Rough figures, taken from calculations and perturbed at random.

Approximate hybrid DFT (HSE06) binding energy (positive if they attract) (between neutral defects) for the complex formed by silicon on the gallium site and an indium vacancy defect in IGZO (P2/m, no. 10, ordered mixed crystal) (remark: Si_Ga–v_In(0) can rearrange into a lower defect; Si_Ga–v_In can rearrange into a lower defect; the host may rearrange around v_In(0)): about 2.0 eV.
At the approximate hybrid DFT (HSE06) level, the binding energy (positive if they attract) (between neutral defects) for the complex formed by hafnium on the zirconium site and yttrium on the zirconium site in monoclinic zirconia (P21/c, no. 14) is about -0.16 eV.
The approximate hybrid DFT (HSE06) binding energy (positive if they attract) (between neutral defects) for P on Ge's site next to interstitial H in α-quartz GeO2 (P3121) (remark: the host may rearrange around P_Ge–H_i(0)) is 1.97 eV.
Entry for N on O's site next to Y on Zr's site in ZrSiO4 (I41/amd): approximate hybrid DFT (HSE06) binding energy (positive if they attract) (between neutral defects) = 1.61 eV.
When P on Si's site next to a vacancy of C in 4H-SiC (P63mc) is treated with approximate hybrid DFT (HSE06), the binding energy (positive if they attract) (between neutral defects) is about 1.7 eV.
The approximate hybrid DFT (HSE06) value of the binding energy (positive if they attract) (between neutral defects) for the complex formed by carbon on the silicon site and a silicon vacancy defect in zincblende GeSi (F-43m, no. 216, ordered mixed crystal) (remark: C_Si–v_Si(0) can rearrange into a lower defect; C_Si–v_Si can rearrange into a lower defect; C_Si(0) can rearrange into a lower defect) is 0.1 eV.
System: the complex formed by hafnium on the lanthanum site and a lanthanum vacancy defect in hexagonal lanthanum oxide (remark: a level of Hf_La(0) may be missing; the host may rearrange around v_La(0)); functional: approximate hybrid DFT (HSE06); binding energy (positive if they attract) (between neutral defects): 4.61 eV.
Going by approximate hybrid DFT (HSE06), the binding energy (positive if they attract) (between neutral defects) for the complex formed by a gallium-on-zinc antisite and tin on the indium site in IGZO (P2/m, no. 10, ordered mixed crystal) should be about -0.67 eV.
At the approximate hybrid DFT (HSE06) level, the binding energy (positive if they attract) (between neutral defects) for the complex formed by a substitutional sulfur dopant and a substitutional tin dopant in cubic diamond (carbon) (remark: S_C–Sn_C(0) has rearranged away from the named sites; the host may rearrange around S_C–Sn_C(0); S_C–Sn_C(0) may not be converged) is 0.04 eV.
The predicted binding energy (positive if they attract) (between neutral defects) for the complex formed by carbon on the oxygen site and magnesium on the zirconium site in m-zirconia, using approximate hybrid DFT (HSE06), is about 5.5 eV.
According to approximate hybrid DFT (HSE06), the binding energy (positive if they attract) (between neutral defects) for Sc on Al's site next to Zr on Al's site in wurtzite AlN (P63mc) equals about 0.7 eV.
For the complex formed by a substitutional phosphorus dopant and a substitutional phosphorus dopant in germanium-I, the binding energy (positive if they attract) (between neutral defects) at the approximate hybrid DFT (HSE06) level of theory is 0.5 eV.
Approximate hybrid DFT (HSE06) puts the binding energy (positive if they attract) (between neutral defects) for the complex formed by chlorine on the oxygen site and zirconium on the aluminum site in alpha-alumina (R-3c, no. 167) at about 1.54 eV.
